Surrogate-model predictions

estimated DFT-HSE06 predicts that the complex formed by Hf replacing Ga and the Be interstitial in monoclinic gallia has a binding energy (positive if they attract) (Fermi level at the host's own trapped hole's level) of -0.78 eV.
ML-DFT-r2SCAN gives I migration by the vacancy mechanism in HfSiO4 (space group I41/amd) (zircon-type, on O's site, paired with a vacancy of O, charge +1) a migration barrier of 4.19 eV.
ML-estimated DFT-HSE06 predicts that F on O's site next to La on Zn's site in InGaZnO4 (space group P2/m) (an ordered alloy) has a binding energy (positive if they attract) (between neutral defects) of -0.19 eV.
ML-DFT-HSE06 predicts that the complex formed by N replacing O and Sr replacing Si in low quartz (silicon dioxide) has a binding energy (positive if they attract) (Fermi level at mid-gap) of 1.07 eV.
ML-DFT-HSE06 predicts that Ti on Ga's site next to interstitial Li in zinc-blende GaAs (space group F-43m) has a binding energy (positive if they attract) (between neutral defects) of 0.05 eV.
ML-predicted DFT-HSE06 predicts that the complex formed by F replacing O and Fe replacing Al in sapphire (aluminium oxide) has a binding energy (positive if they attract) (F_O(+1) + Fe_Al(+1) → F_O–Fe_Al(+2)) of -0.34 eV.
ML-predicted DFT-HSE06 gives the complex formed by S replacing O and the F interstitial in zinc(II) oxide (remark: shallow levels aren't counted) a transition level above valence band (+1/-1) of 1.18 eV.
ML-DFT-HSE06 predicts that La on Si's site next to interstitial Cu in diamond cubic Si (space group Fd-3m) (remark: shallow levels aren't counted) has a transition level above valence band (+1/0) of 0.48 eV.
ML-DFT-HSE06 predicts that the complex formed by B replacing Al and I replacing N in aluminium nitride has a binding energy (positive if they attract) (B_Al(0) + I_N(+2) → B_Al–I_N(+2)) of 1.39 eV.
ML-estimated DFT-HSE06 predicts that B on Ge's site next to Zn on Ge's site in diamond-cubic Ge (space group Fd-3m) has a binding energy (positive if they attract) (Fermi level at mid-gap) of -0.6 eV.
ML-DFT-HSE06 gives the complex formed by the F interstitial and the Li interstitial in m-zirconium oxide (remark: shallow levels aren't counted) a transition level above valence band (+1/0) of 1.08 eV.
ML-estimated DFT-HSE06 predicts that W on Mo's site next to Zn on Mo's site in 2H-MoS2 (space group P63/mmc) (remark: shallow levels aren't counted) has a transition level above valence band (-2/-3) of 1.13 eV.
estimated DFT-HSE06 predicts that the complex formed by Mg replacing Ga and the Na interstitial in gallium(III) nitride has a binding energy (positive if they attract) (Fermi level at mid-gap) of 0.61 eV.
ML-predicted DFT-HSE06 predicts that Ga on In's site next to a vacancy of In in bixbyite In2O3 (space group Ia-3) (remark: shallow levels aren't counted) has a transition level above valence band (+1/0) of 0.94 eV.
ML-predicted DFT-HSE06 gives the complex formed by Nb replacing Si and Ta replacing Si in sinoite (disilicon dinitride oxide) a binding energy (positive if they attract) (Nb_Si(-1) + Ta_Si(0) → Nb_Si–Ta_Si(-1)) of 0.92 eV.
ML-estimated DFT-HSE06 gives the complex formed by Al replacing Si and C replacing O in zircon-type ZrSiO4 a binding energy (positive if they attract) (Al_Si(-1) + C_O(+1) → Al_Si–C_O(0)) of 0.77 eV.